Estimates for ideal, clean interfaces

At the ML-predicted r2SCAN+rVV10 level, Ta₃B₂(100) (P4/mbm)/YSi₂(103) (I4₁/amd) shows an interfacial work of separation of 3.15 J/m^2.
At the ML-predicted r2SCAN+rVV10 level, Ir₃Si(001) (I4/mcm)/Bi₂GeTe₄(0001) (R3̄m) (remark: this method failed a lab check: work of separation) shows an interfacial work of separation of 1.7 J/m^2.
According to ML-predicted r2SCAN+rVV10, Zr₂InN(0001) (P6₃/mmc)/BaWO₄(001) (I4₁/a) (remark: this method failed a lab check: work of separation) has an interfacial work of separation of 1.49 J/m^2.
At the ML-predicted r2SCAN+rVV10 level, CoAl(110) on C-ended Ti3AlC(111) (antiperovskite structure) (remark: this method has passed no lab check, and failed one on pairs that react) shows an interfacial work of separation of 4.06 J/m^2.
At the ML-predicted r2SCAN+rVV10 level, NbFeSb(110) (F4̄3m)/LaYO₃(100) (Pnma) shows an interfacial work of separation of 2.13 J/m^2.
According to ML-predicted r2SCAN+rVV10, NdSb(100) (Fm3̄m)/ZrH₂(101) (I4/mmm) has an interfacial work of separation of 1.23 J/m^2.
According to ML-predicted r2SCAN+rVV10, IrSi(101) (Pnma)/Cu₂ZnGeSe₄(101) (I4̄2m) (remark: this method failed a lab check: work of separation) has an interfacial work of separation of 1.38 J/m^2.
At the ML-predicted r2SCAN+rVV10 level, Cr₃C(010) (Pnma)/La₂O₃(0001) (P3̄m1) (remark: this method failed a lab check: work of separation) shows an interfacial work of separation of 2.48 J/m^2.
At the ML-predicted r2SCAN+rVV10 level, TiGa₃(001) (I4/mmm)/TaTe₂(201̄) (C2/m) shows an interfacial work of separation of 1.18 J/m^2.
At the ML-predicted r2SCAN+rVV10 level, LaSn₃(100) (Pm3̄m)/MgBr₂(0001) (P3̄m1) (remark: this method failed a lab check: work of separation) shows an interfacial work of separation of 0.38 J/m^2.
According to ML-predicted r2SCAN+rVV10, K(110) on ZrSiO4(100) (zircon structure) (remark: this method failed a lab check: a work of adhesion's change between two substrates) has an interfacial work of separation of 0.68 J/m^2.
According to ML-predicted r2SCAN+rVV10, Li(100) (Im3̄m)/TiSi₂(001) (Cmcm) has an interfacial work of separation of 1.77 J/m^2.
According to ML-predicted r2SCAN+rVV10, RuO₂(101) (P4₂/mnm)/CrO₂(101) (P4₂/mnm) has an interfacial work of separation of 3.87 J/m^2.
At the ML-predicted r2SCAN+rVV10 level, Pt(111) (Fm3̄m)/ScAl₃(100) (Pm3̄m) shows an interfacial work of separation of 5.13 J/m^2.
According to ML-predicted r2SCAN+rVV10, KH(110) (Fm3̄m)/SrZrO₃(110) (Pm3̄m) has an interfacial work of separation of 0.9 J/m^2.
According to ML-predicted r2SCAN+rVV10, PrPt₂(111) (Fd3̄m)/AuSn₄(010) (Ccce) has an interfacial work of separation of 2.5 J/m^2.